Properties predicted by machine learning for known or invented materials

When Ge1 Na2 O4 Zn1 in I-42m is calculated with ML-r2SCAN, the net magnetic moment μ is 0.000 μB per atom.